# Values estimated by a neural network for possibly hypothetical materials (not simulated directly)

[ML-r2SCAN+rVV10] non-crystalline 81.7SiO₂–10.1B₂O₃–8.3Al₂O₃ (mol%) (remark: a learned potential made the glass): Young's modulus = 61 GPa